Surrogate-model predictions

Within ML-predicted HSE06, C on Al's site next to interstitial N in alpha-Al2O3 (space group R-3c) (remark: shallow levels aren't counted) is found to have a transition level above valence band (+4/+3) of 0.39 eV.